Machine-learning estimates, not calculations

{"compound": "Fm-3m ThGe(100) on I-42d CdSnAs2(100)", "method": "ML-predicted r2SCAN+rVV10", "remark": "this method failed a lab check: work of separation", "ideal work of separation [J/m²]": 1.3}
{"compound": "Pbcn W₂C(010) on a Pnma TcP₃(100) substrate", "method": "ML-predicted r2SCAN+rVV10", "remark": "this method failed a lab check: work of separation", "ideal work of separation [J/m²]": 3.7}